Estimates, from a fitted model

# ML-estimated band gap [eV]; ML-estimated atomic volume Ω [Å³]; ML-estimated Young's modulus [GPa]; ML-estimated bulk modulus [GPa]
MoN6Ti3 1.34 10.89 236 194
SrCdZr0.08Sn0.92S4 2.53 25.6 47.3 38.6
Fe4O3 1.48 10.71 125 138
Pnma CsPb0.85Sn0.15I3 1.59 46.0 17.6 12.8
K1.6Ag2.4Hf3Se14 1.42 26.1 35.5 28.1
EuMo2O11ScTl4 2.47 17.24 62 52
AsHgLiS4 2.47 22.6 36.3 31.3
Ag2Ba3Ge2Se8 1.90 27.9 47.5 37.4
Cs3Ga3S20Sn7 2.76 27.1 37.6 24.4
Rh0.85Al0.15SF 1.42 14.65 103 99
Ga1.8Fe0.2Se3O12 3.36 13.51 70 44.3
P2_1/c GaNa3Se3 2.76 25.5 27.4 24.3
P3m1 MgNbO9Sr3Ta 3.90 12.85 212 143
RbPbI0.45Br2.55 2.45 37.0 19.0 15.2
SrMnSi1.5Ge0.5S6 2.84 22.3 53 43.7
NaSmO2 5.39 14.69 130 86